Cu7Rh (space group #225) was studied in ML-r2SCAN, where its plasma frequency ωp equals 5.18 eV.
AuIrYZn (space group #216) was studied in ML-r2SCAN, where its plasma frequency ωp equals 6.23 eV.